Surrogate-model predictions

Crystal & System & Theory & Result \\
\hline
wurtzite GaN & Fe on Ga's site next to interstitial C & ML-estimated HSE06 & binding energy for all-neutral constituents 0.96 eV \\
3C-SiC & single La atom replacing C directly beside the H_i defect & estimated HSE06 & pair binding energy (La_C(+1) + H_i(+1) → La_C–H_i(+2)) 1.22 eV \\
silicon & substitutional Pd on the Si site in the first coordination shell of one Se atom in place of a host Si atom & ML-HSE06 & neutral complex dissociation energy 1.53 eV \\
monoclinic HfO2 & complex of W on the Hf sublattice and the C_i defect at nearest-neighbour separation & ML-HSE06 & binding energy for all-neutral constituents 1.47 eV \\